Estimates for ideal, clean interfaces

surrogate r2SCAN+rVV10 gives MgGeP<sub>2</sub>(101) deposited on MgH<sub>2</sub>(101) an interfacial work of separation of 0.98 J m⁻².

surrogate r2SCAN+rVV10 gives Ir(110) deposited on GdAlO<sub>3</sub>(100) (remark: this method failed a lab check: work of separation) an interfacial work of separation of 2.39 J m⁻².

surrogate r2SCAN+rVV10 predicts that I4/mmm In(001) on I4/mmm OsAl2(110) (remark: this method failed a lab check: work of separation) has an interfacial work of separation of 2.09 J m⁻².

surrogate r2SCAN+rVV10 gives Hf(0001) deposited on PtIn<sub>2</sub>(110) an interfacial work of separation of 3.21 J m⁻².

surrogate r2SCAN+rVV10 predicts that Mo<sub>3</sub>B<sub>2</sub>(201) deposited on LaMg<sub>2</sub>(100) has an interfacial work of separation of 2.7 J m⁻².

surrogate r2SCAN+rVV10 predicts that I4/mmm TiGa3(112) on Fm-3m ZrO2(110) (remark: this method failed a lab check: work of separation) has an interfacial work of separation of 1.56 J m⁻².

surrogate r2SCAN+rVV10 predicts that Pnma SrRuO3(010) on P4/mmm CuAu(101) has an interfacial work of separation of 1.77 J m⁻².

surrogate r2SCAN+rVV10 gives Ce(001) on CaTiO3(100) (orthorhombic perovskite structure) (remark: this method failed a lab check: a work of adhesion's change between two substrates) an interfacial work of separation of 2.03 J m⁻².

surrogate r2SCAN+rVV10 predicts that W<sub>5</sub>Si<sub>3</sub>(101) deposited on HfIr<sub>3</sub>(111) has an interfacial work of separation of 4.98 J m⁻².

surrogate r2SCAN+rVV10 predicts that I213 Hg3S2Cl2(100) on R-3m RbLaSe2(10-14) has an interfacial work of separation of 0.86 J m⁻².

surrogate r2SCAN+rVV10 gives Cu<sub>2</sub>SnTe<sub>3</sub>(101) deposited on TiRe(110) an interfacial work of separation of 2.77 J m⁻².

surrogate r2SCAN+rVV10 gives F-43m CuCl(110) on Pnnm CaBr2(110) an interfacial work of separation of 0.23 J m⁻².

surrogate r2SCAN+rVV10 gives Fm-3m CdF2(111) on R-3m SmSI(0001) an interfacial work of separation of 0.23 J m⁻².

surrogate r2SCAN+rVV10 gives Ti<sub>3</sub>AlC(110) deposited on InGaO<sub>3</sub>(11-20) (remark: this method failed a lab check: work of separation) an interfacial work of separation of 3.84 J m⁻².

surrogate r2SCAN+rVV10 gives TbAs(100) deposited on YCo<sub>5</sub>(10-10) an interfacial work of separation of 2.5 J m⁻².

surrogate r2SCAN+rVV10 gives Pa-3 CuS2(110) on Pm-3m NbIr3(110) an interfacial work of separation of 4.06 J m⁻².

surrogate r2SCAN+rVV10 gives Nb(100) deposited on Sr<sub>3</sub>BiN(100) (remark: this method failed a lab check: work of separation) an interfacial work of separation of 1.57 J m⁻².

surrogate r2SCAN+rVV10 predicts that an Au(001) coating on CrB-type VB(101) (remark: this method has passed no lab check, and failed one on pairs that react) has an interfacial work of separation of 2.9 J m⁻².

surrogate r2SCAN+rVV10 gives a Ti(0001) coating on Hf-terminated orthorhombic perovskite-type SrHfO<sub>3</sub>(101) (remark: this method failed a lab check: a work of adhesion's change between two substrates) an interfacial work of separation of 2.19 J m⁻².

surrogate r2SCAN+rVV10 predicts that TiC(100) deposited on FeRh(111) has an interfacial work of separation of 3.42 J m⁻².

surrogate r2SCAN+rVV10 gives C2/m Ga2O3(100) on Pnma NdRhO3(011) an interfacial work of separation of 1.36 J m⁻².

surrogate r2SCAN+rVV10 gives an Os(0001) coating on ζ-Fe2N-type W<sub>2</sub>C(111) (remark: this method has passed no lab check, and failed one on pairs that react) an interfacial work of separation of 4.4 J m⁻².

surrogate r2SCAN+rVV10 predicts that Mg(0001) deposited on CoAsS(120) (remark: this method failed a lab check: work of separation) has an interfacial work of separation of 1.38 J m⁻².

surrogate r2SCAN+rVV10 gives TiAl(101) deposited on NaNO<sub>3</sub>(0001) (remark: this method failed a lab check: work of separation) an interfacial work of separation of 3.03 J m⁻².